Properties predicted by machine learning for materials that may not exist (not simulated directly)

Task: estimate the ML-r²SCAN result for lithium scandium tetrafluoride (LiScF<sub>4</sub>) (Pmmm).
Answer: m<sub>h</sub> 4 m0

Q: What does ML-r2SCAN+rVV10 give for Tb<sub>7</sub>ZnI<sub>12</sub> (R-3)?
A: The m<sub>h</sub> is 2.7 m0.